Estimated by a model fitted to DFT

Within surrogate r2SCAN+rVV10, a Pnma Nb2C (011)/Pbcn CaNb2O6 (100) stack (remark: this method failed a lab check: work of separation) is found to have a work of separation of 1.37 J/m².
a F-43m ZnSe (110)/Pnma LaLuO3 (100) stack was studied in surrogate r2SCAN+rVV10, where its work of separation equals 1.23 J/m².
Fm-3m Mg2Si(110) on Pm-3m SrTiO3(110) was studied in surrogate r2SCAN+rVV10, where its work of separation equals 1.51 J/m².
a Pnma Ni2Si (001)/C2/m Lu2Si2O7 (010) stack was studied in surrogate r2SCAN+rVV10 (remark: this method failed a lab check: work of separation), where its work of separation equals 1.38 J/m².
Within surrogate r2SCAN+rVV10, Pt3Sn (111)/β-gallia-structured Al2O3 (100) (remark: this method failed a lab check: a work of adhesion's change between two substrates) is found to have a work of separation of 0.6 J/m².
a P-3m1 HfTe2 (0001)/P21/m NbSe3 (10-1) stack was studied in surrogate r2SCAN+rVV10, where its work of separation equals 0.26 J/m².
Within surrogate r2SCAN+rVV10, a Fm-3m Au (100)/Fd-3m ZrW2 (110) stack is found to have a work of separation of 4.31 J/m².
Within surrogate r2SCAN+rVV10, a Pm-3m VIr3 (100)/I-42m Cu2CdSnS4 (001) stack (remark: this method failed a lab check: work of separation) is found to have a work of separation of 2.98 J/m².
Within surrogate r2SCAN+rVV10, Pmmn Cu3Al(021) on P-6m2 WC(11-20) is found to have a work of separation of 3.37 J/m².
Within surrogate r2SCAN+rVV10, a P63/mcm Ta5N6 (10-10)/P-31m Ta2N (10-10) stack is found to have a work of separation of 5.01 J/m².
Sn (100)/MgAl2O4 (001) was studied in surrogate r2SCAN+rVV10 (remark: this method failed a lab check: a work of adhesion's change between two substrates), where its work of separation equals 0.46 J/m².
Within surrogate r2SCAN+rVV10, a Pm-3m SrZrO3 (110)/Pnma Nd2S3 (101) stack is found to have a work of separation of 0.9 J/m².
a P4/mmm MnPd (001)/P6/mmm YCu5 (10-10) stack was studied in surrogate r2SCAN+rVV10, where its work of separation equals 3.23 J/m².
Within surrogate r2SCAN+rVV10, a Fm-3m NdTe (100)/P42/mnm ZnF2 (110) stack (remark: this method failed a lab check: work of separation) is found to have a work of separation of 1.08 J/m².
Within surrogate r2SCAN+rVV10, I4/mmm K2HgO2(110) on P63/mmc BaNiO3(10-10) is found to have a work of separation of 0.51 J/m².
a P4mm BaTiO3 (100)/Cmcm AgCuS (010) stack was studied in surrogate r2SCAN+rVV10, where its work of separation equals 0.55 J/m².
Within surrogate r2SCAN+rVV10, R-3m MgAl2Se4(0001) on P-3m1 Ba5Ta4O15(0001) is found to have a work of separation of 0.27 J/m².
P-6m2 ZrTe(10-10) on Pnma PdSi(101) was studied in surrogate r2SCAN+rVV10, where its work of separation equals 0.89 J/m².
Within surrogate r2SCAN+rVV10, P63/mmc Ti(10-11) on P63/mmc Ti2AlC(0001) is found to have a work of separation of 4.2 J/m².
Within surrogate r2SCAN+rVV10, a P63/mmc La (0001)/Fm-3m YH2 (111) stack is found to have a work of separation of 1.75 J/m².
Within surrogate r2SCAN+rVV10, P4/mbm Mo3B2(201) on Pm-3m HoRh(110) is found to have a work of separation of 3.6 J/m².
a R-3c Ti2O3 (0001)/F-43m ZrCoBi (110) stack was studied in surrogate r2SCAN+rVV10 (remark: this method failed a lab check: work of separation), where its work of separation equals 2.25 J/m².
Within surrogate r2SCAN+rVV10, a Fm-3m Al (111)/Fm-3m ScSe (100) stack is found to have a work of separation of 1.1 J/m².
Within surrogate r2SCAN+rVV10, a Fm-3m YH2 (110)/I41/a BaMoO4 (101) stack (remark: this method failed a lab check: work of separation) is found to have a work of separation of 1.26 J/m².
Within surrogate r2SCAN+rVV10, a P-3m1 Ti2O (10-10)/I41/a ZrGeO4 (001) stack (remark: this method failed a lab check: work of separation) is found to have a work of separation of 3.21 J/m².
Within surrogate r2SCAN+rVV10, an I4/mmm Na2HgO2 (001)/P-3m1 Mg3Sb2 (0001) stack is found to have a work of separation of 0.84 J/m².
Pb (111)/β-gallia-structured Al2O3 (100) was studied in surrogate r2SCAN+rVV10 (remark: this method failed a lab check: a work of adhesion's change between two substrates), where its work of separation equals 0.4 J/m².
Pb (111)/MgF2 (101) was studied in surrogate r2SCAN+rVV10 (remark: this method failed a lab check: a work of adhesion's change between two substrates), where its work of separation equals 0.32 J/m².
a Pm-3m NiAl (110)/Pnma CoB (110) stack was studied in surrogate r2SCAN+rVV10, where its work of separation equals 4.22 J/m².
I41/amd Mo2N(001) on F-43m DyNiSb(110) was studied in surrogate r2SCAN+rVV10 (remark: this method failed a lab check: work of separation), where its work of separation equals 2.57 J/m².
Fm-3m Co2MnSn(111) on R-3 YI3(0001) was studied in surrogate r2SCAN+rVV10 (remark: this method failed a lab check: work of separation), where its work of separation equals 0.74 J/m².
Within surrogate r2SCAN+rVV10, a R-3m GeSb2Te4 (0001)/P-6m2 GaSe (0001) stack is found to have a work of separation of 0.21 J/m².